Values estimated by a neural network for known or invented materials (not calculations):

## CaSi on AlGaN2(10-10)
ML-r2SCAN results
specific interfacial energy: 0.88 J/m²

## SiGe(001) contacted by Ru2P
ML-r2SCAN results
specific interfacial energy: 0.42 J/m²

## 3C-SiC(001) contacted by YIr2
ML-r2SCAN results
specific interfacial energy: 1.48 J/m²

## CdSe(000-1) contacted by Pt7Cu
ML-r2SCAN results
specific interfacial energy: 0.80 J/m²

## diamond(001) contacted by Zr3Co
ML-r2SCAN results
specific interfacial energy: 2.71 J/m²

## MgPd on CdS(10-10)
ML-r2SCAN results
specific interfacial energy: 0.10 J/m²

## diamond(111) contacted by ScNi2
ML-r2SCAN results
specific interfacial energy: 2.95 J/m²

## α-Ga2O3(0001) contacted by NiGe
ML-r2SCAN results
specific interfacial energy: 1.53 J/m²